Within ML-r2SCAN+rVV10 shifted to the HSE06 gap, ZnS<sub>2</sub>O<sub>6</sub> [R3] is found to have a theoretical maximum power conversion efficiency of a 0.5 μm thick solar cell from direct absorption of 0.0 %.
BaAcS<sub>2</sub>F [P-1] was studied in ML-r2SCAN+rVV10, where its stiffness coefficient c<sub>11</sub> equals 81 GPa.